Surrogate-model predictions

When an YSi(010) (Cmcm)/WSi2(101) (I4/mmm) stack is calculated with ML-predicted r2SCAN+rVV10, the work of separation is 2.79 J/m². We ran ML-predicted r2SCAN+rVV10 on a NbTe4(111) (P4/mcc)/NbIr(100) (P4/mmm) stack and found that its work of separation is 2.66 J/m². When Pm-3m ZrIr3(111) on P6/mmm SrPd5(0001) is calculated with ML-predicted r2SCAN+rVV10, the work of separation is 4.3 J/m². We ran ML-predicted r2SCAN+rVV10 on CoSi2(111) with a Pd(111) overlayer (remark: this method has passed no lab check, and failed one on pairs that react) and found that its work of separation is 4.28 J/m². We ran ML-predicted r2SCAN+rVV10 on bixbyite-structured In2O3(110) with a Zn(0001) overlayer (remark: this method failed a lab check: a work of adhesion's change between two substrates) and found that its work of separation is 1.24 J/m². When a V(100) (Im-3m)/Pd7Se4(010) (P2_12_12) stack is calculated with ML-predicted r2SCAN+rVV10, the work of separation is 4.29 J/m². We ran ML-predicted r2SCAN+rVV10 on a CoAl(110) (Pm-3m)/HfTe2(0001) (P-3m1) stack and found that its work of separation is 0.82 J/m². When an Ag(111) (Fm-3m)/MoGe2(100) (Pnma) stack is calculated with ML-predicted r2SCAN+rVV10, the work of separation is 2.05 J/m². We ran ML-predicted r2SCAN+rVV10 on a Sc5Ge3(10-10) (P6_3/mcm)/Zr5Al3C(10-11) (P6_3/mcm) stack and found that its work of separation is 2.93 J/m². We ran ML-predicted r2SCAN+rVV10 on a ZrMo2(110) (Fd-3m)/PdHg(101) (P4/mmm) stack and found that its work of separation is 3.35 J/m². We ran ML-predicted r2SCAN+rVV10 on diamond-structured C(111) with an Ag(001) overlayer (remark: this method failed its lab check) and found that its work of separation is 0.94 J/m². We ran ML-predicted r2SCAN+rVV10 on a BaTe(100) (Fm-3m)/Bi2OS2(001) (P4/nmm) stack and found that its work of separation is 0.37 J/m². When Fm-3m Pt(100) on I4/mcm CuAl2(211) is calculated with ML-predicted r2SCAN+rVV10, the work of separation is 5.08 J/m². We ran ML-predicted r2SCAN+rVV10 on a Cd(10-10) (P6_3/mmc)/SrCaSn(100) (Pnma) stack (remark: this method failed a lab check: work of separation) and found that its work of separation is 1.24 J/m². When a Zr2InN(10-10) (P6_3/mmc)/As(0001) (R-3m) stack is calculated with ML-predicted r2SCAN+rVV10, the work of separation is 1.19 J/m². We ran ML-predicted r2SCAN+rVV10 on a ScSi(010) (Cmcm)/Si3Ge(112) (P-4m2) [diamond structure (110)] stack (remark: this method failed a lab check: work of separation) and found that its work of separation is 2.13 J/m². When a Ti5Al2C3(0001) (R-3m)/BeTe(111)A (F-43m) stack is calculated with ML-predicted r2SCAN+rVV10 (remark: this method failed a lab check: work of separation), the work of separation is 2.6 J/m². When a BaNiF6(10-10) (R-3m)/GeS(100) (Pnma) stack is calculated with ML-predicted r2SCAN+rVV10, the work of separation is 0.45 J/m². When a CuTe(001) (Pmmn)/La2O2S(01-11) (P-3m1) stack is calculated with ML-predicted r2SCAN+rVV10 (remark: this method failed a lab check: work of separation), the work of separation is 0.36 J/m². We ran ML-predicted r2SCAN+rVV10 on Pnma GeSe(100) on C2/c BiO2(111) and found that its work of separation is 1.3 J/m². We ran ML-predicted r2SCAN+rVV10 on Cmc21 BaZnF4(010) on P42/nmc HfO2(100) and found that its work of separation is 0.98 J/m². When a TmTl(100) (Pm-3m)/Cr(111) (Im-3m) stack is calculated with ML-predicted r2SCAN+rVV10, the work of separation is 3 J/m². We ran ML-predicted r2SCAN+rVV10 on a Mo3B2(201) (P4/mbm)/Mo3Ge(110) (Pm-3n) stack and found that its work of separation is 4.82 J/m². We ran ML-predicted r2SCAN+rVV10 on HfSiO4(100) with a NiAl(110) overlayer (remark: this method failed a lab check: a work of adhesion's change between two substrates) and found that its work of separation is 0.82 J/m². We ran ML-predicted r2SCAN+rVV10 on a TmTl(100) (Pm-3m)/HfO2(010) (Pbca) stack (remark: this method failed a lab check: work of separation) and found that its work of separation is 3.03 J/m². We ran ML-predicted r2SCAN+rVV10 on P-3m1 NiTe2(0001) on Pm-3m ZrRu(110) and found that its work of separation is 2.44 J/m². When a MnPd(110) (P4/mmm)/SrTiO3(110) (Pm-3m) stack is calculated with ML-predicted r2SCAN+rVV10 (remark: this method failed a lab check: work of separation), the work of separation is 1.34 J/m². We ran ML-predicted r2SCAN+rVV10 on a TiN(100) (Fm-3m)/MgCu2(111) (Fd-3m) stack and found that its work of separation is 1.8 J/m². We ran ML-predicted r2SCAN+rVV10 on a PtSb(10-10) (P6_3/mmc)/ScAl3N4(010) (Cm) [wurtzite (11-20)] stack (remark: this method failed a lab check: work of separation) and found that its work of separation is 1.07 J/m². We ran ML-predicted r2SCAN+rVV10 on a Zr5Si3(10-10) (P6_3/mcm)/Si3N4(10-10) (P31c) stack (remark: this method failed a lab check: work of separation) and found that its work of separation is 3.82 J/m². When a CuMnAs(100) (P4/nmm)/NaRhO2(10-14) (R-3m) stack is calculated with ML-predicted r2SCAN+rVV10 (remark: this method failed a lab check: work of separation), the work of separation is 2.22 J/m². We ran ML-predicted r2SCAN+rVV10 on an YCo5(0001) (P6/mmm)/Ta3B2(110) (P4/mbm) stack and found that its work of separation is 4.77 J/m².